Estimated by a model fitted to DFT

crystal	theory	remark	work of separation W_sep [J m⁻²]
Fm-3m Li2Te(111) on F-43m SiGe(110)	estimated r2SCAN+rVV10	-	0.47
P6₃/mmc Ti₃SiC₂(0001)/Fm3̄m ScB₁₂(110) interface	estimated r2SCAN+rVV10	-	5.8
Pm3̄m BaSnO₃(100)/P4₂/mnm GeO₂(110) interface	estimated r2SCAN+rVV10	-	1.21
Pmn21 AgCd2GaS4(010) on Pnma LaAsTe(101)	estimated r2SCAN+rVV10	-	0.84
Pm3̄m LaPb₃(111)/Pbcn Mo₂C(101) interface	estimated r2SCAN+rVV10	-	2.61
P6/mmm NbB₂(0001)/Pm3̄m NiAl(111) interface	estimated r2SCAN+rVV10	-	4.63
I4/mmm In(001)/P4₁2₁2 TeO₂(101) interface	estimated r2SCAN+rVV10	this method failed a lab check: work of separation	0.66
P6₃/mmc Co(0001)/I4̄2m Cu₂HgSiTe₄(110) interface	estimated r2SCAN+rVV10	this method failed a lab check: work of separation	1.54
P63/mmc NiSb(10-11) on P21/c TaON(111)	estimated r2SCAN+rVV10	this method failed a lab check: work of separation	1.38
P4₂/mnm MoO₂(100)/Fm3̄m LaS(100) interface	estimated r2SCAN+rVV10	-	1.94
NbSi₂(0001)/Pt(111) interface	estimated r2SCAN+rVV10	this method has passed no lab check, and failed one on pairs that react	4.39
Fm3̄m HoS(100)/P4/mbm V₃B₂(100) interface	estimated r2SCAN+rVV10	-	2.36